formula & space group & system & theory & remark & result \\
\hline
potassium thallium chromium oxide (KTlCrO4) & P63, hexagonal & - & ML-DFT (r2SCAN) & - & electron effective mass 5 m₀ \\
strontium vanadium oxide (Sr4V2O9) & P-3c1, trigonal & - & ML-DFT (r2SCAN) & without LO-TO splitting & highest optical phonon frequency at Γ 751 cm^-1 \\
Ir(111) on SnO(001) (litharge structure) & - & - & ML-r²SCAN+rVV10 & this method failed a lab check & ideal work of separation 2.1 J/m2 \\
CaZn4Si3 & P4/mmm & - & ML-DFT-PBEsol & - & predicted band gap 0.0 eV \\
amorphous Si0.58Mg0.36Ti0.06O0.82N0.55 & - & - & ML-hybrid DFT (HSE06) & a learned potential made the glass & predicted band gap including tail states 3.4 eV \\
β-AlGa0.75In0.25O3/β-Ga1.5In0.5O3 interface, pseudomorphic on β-In0.25Ga1.75O3(001) & - & - & an ML model of a dielectric-dependent hybrid+SOC & this method failed a lab check & valence band discontinuity ΔEv (positive if higher in β-AlIn0.25Ga0.75O3) -0.2 eV \\
Ga0.625Al0.375As/AlP0.25As0.75 interface, pseudomorphic on GaAs0.6875Sb0.3125(001) & - & - & ML-HSE06+SOC & this method failed a lab check & valence band discontinuity ΔEv (positive if higher in Al0.375Ga0.625As) 0.4 eV \\
Nd4S4I3Br & Pmmn, orthorhombic & - & ML-r²SCAN+rVV10 & - & mh* 1.2 m₀ \\
vanadyl arsenate & Pnma, orthorhombic & - & ML-DFT (r2SCAN) & - & predicted band gap 2.3 eV \\
calcium aluminum antimonide (Ca3AlSb3) & Cmce, orthorhombic & point defect Vac_Ca, at the chemical potential limit most favorable to the defect & ML-r²SCAN+rVV10 with HSE06 band edges & further charges may be stable & formation energy with the Fermi level at midgap 1.3 eV \\
hafnium indium tin sulfide (HfIn2Sn4S9) & P21/m, monoclinic & - & ML-r²SCAN+rVV10 & - & formation energy per atom -0.8 eV per atom \\
Ga2Al2Mg2Te5Se3 & C2, monoclinic & - & ML-r²SCAN+rVV10 & - & electron effective mass 0.3 m₀ \\